Learned estimates of DFT results for possibly hypothetical materials (not calculations).

Task: estimate the ML-r²SCAN result for Cs₂NpAgF₈ (Imm2).
Answer: separation between the lowest conduction band and the next one of the same spin 0.07 eV